At the ML-r2SCAN level, monoclinic calcium heptafluorotantalate (CaTaF₇) (space group P2₁/m) shows a G-modulus of 31.0 GPa.

At the ML-r2SCAN+rVV10 level, Si₀.₆₇B₀.₃₃OxNy glass (N/(N+O) = 0.6) (remark: a learned potential made the glass) shows a density of 2.54 g cm⁻³.

According to ML-HSE06 + spin-orbit coupling, the junction between Cd₀.₉₃₇₅Mg₀.₀₆₂₅S₀.₁₂₅Te₀.₈₇₅ and Mg₀.₄₃₇₅Hg₀.₅₆₂₅Te, strained to CdTe (110) (remark: this method failed a lab check) has a CBM of Hg₀.₅₆₂₅Mg₀.₄₃₇₅Te relative to Cd₀.₉₃₇₅Mg₀.₀₆₂₅S₀.₁₂₅Te₀.₈₇₅ of -0.14 eV.

At the ML-r2SCAN with HSE06 band edges level, Ba on Ca's site in CaMg(CO3)2 (space group R-3) (in the growth that favours it most) (remark: further charges may be stable) shows a formation energy (E_F = E_g/2) of 1.17 eV.